Machine-learning estimates, not calculations

monoclinic HfO2, Al on Hf's site next to interstitial Ni / estimated HSE06 (remark: shallow levels aren't counted) / distance of the +1/0 level below the conduction band: 3.13 eV